# Surrogate-model predictions for known or invented materials

When Mn₂Na₆ON₂S in P1̄, no. 2 is calculated with ML-HSE06, the predicted bandgap is 1.41 eV.